Predictions of a model fitted to DFT for real and hypothetical materials (not first-principles results)

ML-r2SCAN+rVV10 with HSE06 band edges run on monolayer WSSe (S side down) on a Ti2CCl2 electrode (remark: this method failed a lab check) finished: Ec − EF at the interface = 0.7 eV
ML-r2SCAN run on CoSi4 (space group No. 152), (10-12) slab finished: E_vac − EF = 4.7 eV
ML-r2SCAN+rVV10 run on amorphous Ag7P47Se46 (remark: a learned potential made the glass) finished: elastic modulus = 22 GPa
ML-r2SCAN with HSE06 band edges run on Ba2VN3 (space group No. 64), arsenic substitutional on vanadium (remark: further charges may be stable) finished: E(0/-) - E_VBM = 2.2 eV
ML-r2SCAN run on La3Ho10Be12Si3Pt8 (space group No. 216) finished: formation energy per atom = -0.8 eV per atom
ML-HSE06 with spin–orbit coupling run on AlP/In0.625Ga0.375As on GaAs(001) (remark: this method failed a lab check) finished: CBM of In0.625Ga0.375As relative to AlP = -0.2 eV
ML-r2SCAN run on Ca3Ga2Ge3O12 (space group Ia-3d), neutral Ga vacancy, Ga-rich finished: defect formation enthalpy ΔHf = 10.7 eV
ML-r2SCAN+rVV10 run on BaSb2O6 (space group No. 162), (0001) slab finished: surface formation energy = 1.0 J m-2